These calculated values have been blurred a little, so none is exact

formula  case  theory  remark  result
zircon-type ZrSiO$_{4}$  vacancy-mediated C diffusion on the O sublattice, charge state -2  approximate DFT (r2SCAN)  -  3D migration energy barrier E$_{m}$ 3.83 eV
bulk 2H-molybdenum(IV) sulfide  Hf hopping between interstitial positions, charge state 0  approximate DFT (r2SCAN)  In r2SCAN a form with the displaced host atom further from the guest, or the host further rearranged, lies up to 0.3 eV below the lowest compact form; If the spin changes on the way, to 2 unpaired electrons, the barrier in r2SCAN could be as low as 1.14 eV  migration energy in the (0 0 1) plane 0.87 eV